Surrogate-model predictions

| Crystal | Space group | Case | Method | Remark | Result |
|---|---|---|---|---|---|
| m-hafnium(IV) oxide | - | La-In pair (LaHf–InHf) | estimated HSE06 | shallow levels aren't counted | (0/+1) level relative to the valence band maximum 0.35 eV |
| beta-trisilicon tetranitride | P6<sub>3</sub>/m, No. 176 | C-C pair (CN–CN) | ML-estimated HSE06 | shallow levels aren't counted | (+1/+2) level relative to the valence band maximum 0.85 eV |
| monoclinic zirconium(IV) oxide | - | Mn-Be pair (Mn<sub>i</sub>–Be<sub>Zr</sub>) | ML-HSE06 | shallow levels aren't counted | (+1/+2) level relative to the valence band maximum 1.65 eV |
| monoclinic gallium sesquioxide | - | Li-vacancy pair (Li<sub>i</sub>–V<sub>Ga</sub>) | ML-estimated HSE06 | shallow levels aren't counted | (-2/-1) level relative to the valence band maximum 1.71 eV |
| 2H-MoS2 | P63/mmc | interstitial Cl next to interstitial H | ML-predicted HSE06 | shallow levels aren't counted | (0/+2) level relative to the valence band maximum 0.27 eV |
| C | Fd-3m | Nb on C's site next to S on C's site | ML-HSE06 | shallow levels aren't counted | (0/+1) level relative to the valence band maximum 3.56 eV |
| alpha-quartz silicon(IV) oxide | P3<sub>2</sub>21, No. 154 | B-As pair (BSi–AsSi) | ML-estimated HSE06 | shallow levels aren't counted | (0/+1) level relative to the valence band maximum 0.73 eV |
| 4H-SiC | P63mc | P on Si's site next to a vacancy of Si | surrogate HSE06 | shallow levels aren't counted | (-3/-2) level relative to the valence band maximum 2.79 eV |